Machine-learning estimates, not calculations

## InSb (100) deposited on ScPdSb (100)
ML-estimated r2SCAN+rVV10 results
interfacial work of separation: 1.75 J m⁻²

## LaPO4 (010) covered by Sn (100)
ML-estimated r2SCAN+rVV10 results
remark: this method failed a lab check: a work of adhesion's change between two substrates
interfacial work of separation: 0.37 J m⁻²